Learned estimates of DFT results for known or invented materials (not calculations).

BiZnO2Cl (P21/m) by ML-r²SCAN => r2SCAN high-frequency relative permittivity 4.31
Fe3Ga5O12 (Ia-3d) by ML-HSE06+D3 => electronic contribution to the dielectric constant 4.29
LaBiSeO2 (Pbcn) by ML-r²SCAN => r2SCAN high-frequency relative permittivity 7.14
bastnäsite (Ce(CO3)F) by ML-r2SCAN+U and HSE06 => electronic contribution to the dielectric constant 3.08
Zn5OS4 (I-4) by ML-r²SCAN => r2SCAN high-frequency relative permittivity 5.38
BaGe2F10 (C2/c) by ML-r²SCAN => electronic contribution to the dielectric constant 2.14
HgNbSbO6 (P-31c) by ML-HSE06 => electronic contribution to the dielectric constant 4.52
Ba3Ti2SnS2O7 (P21) by ML-r²SCAN => electronic contribution to the dielectric constant 4.67